# Surrogate-model predictions for materials that may not exist (not simulated directly)

## amorphous Si68K32 oxide
ML-r2SCAN+rVV10 results
remark: a learned potential made the glass
Young's modulus: 39.9 GPa

## amorphous Al20As7Te28Ga45
ML-r2SCAN+rVV10 results
remark: a learned potential made the glass
Young's modulus: 57 GPa

## (La,V)O$_{x}$-inserted amorphous SiO$_{2}$/HfO$_{2}$ (inserted cations: 75% La, 25% V)
ML-DFT (r2SCAN) results
remark: a learned potential made the glass; this method failed a lab check; the HfO2 is largely crystalline
threshold voltage shift ΔV$_{th}$: -0.502 V

## PbSn$_{6}$GeS$_{8}$(10$\bar{1}$1) slab in R3, no. 146
ML-DFT (r2SCAN) results
VBM depth below vacuum: 5.00 eV

## amorphous Ge$_{35}$Te$_{24}$Se$_{41}$ (at.%)
ML-DFT (r2SCAN) results
remark: a learned potential made the glass
static dielectric constant: 14.1

## CoPt$_{2}$O$_{3}$ in P2/m, no. 10
ML-r2SCAN+rVV10 results
formation energy: -0.79 eV per atom

## AgPbOBr in P4/nmm
ML-DFT (r2SCAN) results
bulk modulus B$_{0}$: 37.9 GPa

## Ra$_{3}$MoO$_{6}$ in P2$_{1}$/c, no. 14
ML-DFT (r2SCAN) results
ε(0): 35.8

## GaRuSb$_{2}$(010) slab in Cmcm, no. 63
an ML model of the study of adsorption in HSE06+D4 (starting from r2SCAN+rVV10's structures) results
O adsorption energy (HSE06+D4): 0.64 eV

## Li5MgS3 in P3m1
ML-DFT (r2SCAN) results
formation energy: -1.34 eV per atom

## amorphous Ge$_{57}$Se$_{43}$ (at.%)
ML-hybrid DFT (HSE06) results
remark: a learned potential made the glass
predicted E$_{g}$ (without band tails): 1.64 eV

## SrSiO$_{3}$ in C2/c, no. 15, Cl on the O site
ML-r2SCAN with HSE06 band edges results
remark: further charges may be stable
acceptor ionization energy (0/1-): 4.87 eV

## Sn in R$\bar{3}$m, no. 166, dilute solid solution of zinc
ML-r2SCAN+rVV10 results
heat of solution with respect to the pure elemental solute: 0.61 eV

## Rb$_{2}$K$_{2}$HgAs$_{2}$(10$\bar{1}$7) slab in R$\bar{3}$m, no. 166, from the bulk band edges
ML-hybrid DFT (HSE06) results
VBM depth below vacuum: 2.64 eV

## crystalline Fe3Co on amorphous ZrO2 with 4.5 O/nm² between them
ML-DFT (r2SCAN) results
remark: a learned potential made the glass; this method failed a lab check
gate electrode EWF: 4.62 eV

## CsNa2AgBr4 in Cmcm
ML-hybrid DFT (HSE06) results
predicted electronic band gap: 4.17 eV